{"formula": "Ni3WO6", "sg": "R3", "xc": "ML-r2SCAN+U and HSE06", "max. energy harvesting FoM [GPa]": 8.30}
{"formula": "Pb₂TeI₂", "sg": "R3̄m", "xc": "ML-r2SCAN", "electron effective mass along the c axis [m₀]": 1.30}
{"formula": "GaPdAl₄", "sg": "Cmcm", "xc": "ML-r2SCAN", "reflectance (λ = 650 nm) [%]": 69.5}
{"formula": "Ba₃InAs₇Au₃", "sg": "Cmcm", "xc": "ML-r2SCAN+rVV10", "imaginary dielectric function ε_2 (interband only) at 3 eV": 11.2}
{"formula": "ZnAlCr₄Te₈", "sg": "F4̄3m", "xc": "ML-r2SCAN", "elastic modulus c44 [GPa]": 29.9}
{"formula": "Ta₂BeAl₂Rh", "sg": "Cm", "xc": "ML-r2SCAN", "formation energy with SOC [eV per atom]": -0.50}
{"formula": "GaCoPtS₄", "sg": "P4₂/m", "case": "temp. 300 K", "xc": "ML-r2SCAN", "cutoff frequency for 50% of the phonon heat transport [cm-1]": 51.7}
{"formula": "Ca₃La₃NiPd₄Rh", "sg": "P4/mmm", "xc": "ML-r2SCAN", "absorption cross section per unit volume of a small sphere in water from 400 to 700 nm [μm²/μm³]": 21.8}
{"formula": "ZnSe0.9375Te0.0625/GaAs on GaAs(110)", "xc": "ML-HSE06 + SOC", "estimated bandgap of GaAs [eV]": 1.31}
{"formula": "MgPd₃Cu₉", "sg": "C2/m", "xc": "ML-r2SCAN", "absorption cross section per unit volume of a small sphere in water from 700 to 1350 nm [μm²/μm³]": 4.24}
{"formula": "Cu₁₅Ag₅Sn₁₂", "sg": "I4/mcm", "xc": "ML-r2SCAN", "mean sound speed [km/s]": 2.17}
{"formula": "Zr₂Ta₂In₄N₅", "sg": "Pm", "xc": "ML-r2SCAN", "reflectance (λ = 633 nm) [%]": 61.2}
{"formula": "Ra2LuSbO6", "sg": "Fm-3m", "xc": "ML-HSE06", "estimated smallest direct gap [eV]": 5.15}
{"formula": "Cu₂MgGeTe₃S", "sg": "Cm", "case": "temp. 300 K", "xc": "ML-r2SCAN+rVV10", "cutoff frequency for 50% of the phonon heat transport [cm-1]": 31.1}
{"formula": "Ti₆CrGa₅", "sg": "Immm", "xc": "ML-r2SCAN", "density of states at the Fermi level [per eV per atom]": 0.593}
{"formula": "Cr₄VO₁₂", "sg": "P1", "xc": "ML-r2SCAN+U", "minimum lattice thermal conductivity κ_min [W m⁻¹ K⁻¹]": 1.09}
{"formula": "NaTi₄V₅C₈Sb₂", "sg": "R3̄m", "xc": "ML-r2SCAN", "minimum plasma frequency [eV]": 1.11}
{"formula": "HfRh4Zn3", "sg": "R-3m", "xc": "ML-r2SCAN", "Poisson ratio (ν)": 0.327}
{"formula": "Cr₄WO₁₂", "sg": "C2/c", "xc": "ML-r2SCAN+U", "vibrational Helmholtz free energy at 50 K [meV atom⁻¹]": 78.5}
{"formula": "RbHg₂CoO₆", "sg": "C2/m", "xc": "ML-r2SCAN+U", "density [g/cm³]": 6.41}
{"formula": "Ca2Al5F19", "sg": "C2/m", "case": "at 300 K", "xc": "ML-r2SCAN", "percentage of the inverse lifetime of heat-carrying phonons due to four-phonon collisions": 21.4}
{"formula": "Sr₅Al₆", "sg": "Cmmm", "xc": "ML-r2SCAN", "density [g/cm³]": 2.81}
{"formula": "Nb₃V₂CrAg₃", "sg": "Pnma", "xc": "ML-r2SCAN", "minimum plasma frequency [eV]": 1.94}
{"formula": "Mg₄N₃", "sg": "Immm", "xc": "ML-r2SCAN", "cohesive energy [eV per atom]": 3.70}